ML-r2SCAN meta-GGA gives Pt2Zn (Pnma) an Im ε_inter at ħω = 1.5 eV of 36. ML-r2SCAN meta-GGA predicts that Hf2NiMg (P21/m) has an Im ε_inter at ħω = 1.5 eV of 25. ML-r2SCAN meta-GGA gives BiIn4Mg3 (C2/m) an Im ε_inter at ħω = 1.5 eV of 37. ML-r2SCAN meta-GGA predicts that Pd5Si (Cmmm) has an Im ε_inter at ħω = 1.5 eV of 29. ML-r²SCAN+rVV10 gives La6Zr2P2SeS4 (P1) an Im ε_inter at ħω = 1.5 eV of 8. ML-r2SCAN meta-GGA gives Fe2Ti3 (I4/mmm) an Im ε_inter at ħω = 1.5 eV of 27. ML-r2SCAN meta-GGA predicts that LaMg8 (I4/mmm) has an Im ε_inter at ħω = 1.5 eV of 35. ML-r²SCAN+rVV10 predicts that AsAuCd (Cmcm) has an Im ε_inter at ħω = 1.5 eV of 13. ML-r2SCAN meta-GGA gives C3PtZr (P2_1/m) an Im ε_inter at ħω = 1.5 eV of 18. ML-r2SCAN meta-GGA gives Ca3Ge4Hf2 (C2/m) an Im ε_inter at ħω = 1.5 eV of 16. ML-r2SCAN meta-GGA gives AlCa2Ti3 (Fmmm) an Im ε_inter at ħω = 1.5 eV of 24. ML-r2SCAN meta-GGA gives Ta11W5 (Pm) an Im ε_inter at ħω = 1.5 eV of 15. ML-r2SCAN meta-GGA predicts that Cu2La2Si3 (C2/m) has an Im ε_inter at ħω = 1.5 eV of 22. ML-r2SCAN meta-GGA gives AsTiY (P4/nmm) an Im ε_inter at ħω = 1.5 eV of 17. ML-r2SCAN meta-GGA predicts that GaGeRh (P4/nmm) has an Im ε_inter at ħω = 1.5 eV of 16. ML-r2SCAN meta-GGA predicts that Mn8PtV2Zn (F-43m) has an Im ε_inter at ħω = 1.5 eV of 34.